Estimates, from a fitted model

# ML-estimated band gap [electronvolts]; ML-estimated thermal conductivity [W/(m K)]
AlPdCl4: 2.59 1.53
K6ZnTe4: 2.72 0.93
InCu0.99Ag0.01S2: 1.47 5.2
Rb3SI: 3.17 0.81
Hf0.89Ge0.11S3 (space group P21/m, no. 11): 1.99 3.12
PrCdPO: 1.99 3.47
Sb0.08Bi0.92B3O6: 4.44 2.92
CaGeN2: 3.71 13.4
Li0.5Na0.5AsSe2: 1.53 0.91
KZn4Al5O12: 4.35 4.94
Cu0.15Ag0.35GePb1.75S4: 1.66 0.54
Cd4P2Cl2.95Br0.05: 2.27 1.06
GeCu2Se1.36S1.64: 1.35 1.50
Ba3As2S8: 2.44 1.22
KRb(ZrSe4)2: 1.74 0.93
FeSbO2Cl: 2.07 1.80
Mo0.67W0.33S2: 1.99 76
Cu0.99Ag0.11Pt0.83Pd0.14Bi0.97S2.96: 0.82 1.01
CeOSbS2: 0.97 0.91
AgBiSrSe3: 0.90 0.438
K2CdTe2 (space group Ibam, no. 72): 2.66 0.89
Ba2YPO6: 5.83 3.27
zinc nitride fluoride (space group Pna21, no. 33): 3.22 6.5
Yb2NiTeO6: 2.96 2.71